Estimates, from a fitted model

ML-estimated highest phonon frequency [cm⁻¹]
La$_{2}$Sn$_{2}$S$_{7}$ (lanthanum tin sulfide), 350
cubic LiBr$_{0.8}$Cl$_{0.2}$ (Fm$\bar{3}$m), 210
K$_{2}$SiCl$_{6}$, 470
CaZrGe$_{3}$O$_{9}$, 910
AgTe$_{2}$H, 1000
rubidium tetrachloropalladate(II), 330
W$_{2}$Sr$_{4}$I$_{2}$O$_{15}$, 920
CuNiF$_{4}$ (copper nickel fluoride), 580
SmTlSb$_{2}$S$_{7}$, 370
LiMnP (lithium manganese phosphide), 400
V$_{2}$Co$_{4}$O$_{9}$ (vanadium cobalt oxide), 850
Ce$_{2}$SeC, 390
P-3m1 NaCr2Ag3O8, 890
LiAsCl6, 390
TiN$_{3}$F$_{7}$, 1500
Zn$_{2}$Ca$_{2}$Rb$_{2}$CO$_{7}$, 1200
cubic KSrF$_{3}$ (potassium strontium fluoride) (Pm$\bar{3}$m), 340
LiBC0.92Nb0.08, 1200
CaNi$_{4}$As$_{12}$, 280
Ti$_{1.8}$V$_{0.2}$O$_{3}$ (titanium vanadium oxide), 700
NaCBrO, 1800
NaBeHC$_{3}$O$_{8}$, 2300
TbCaO$_{3}$ (terbium calcium oxide), 650
rhombohedral lutetium sesquiselenide (R$\bar{3}$c), 200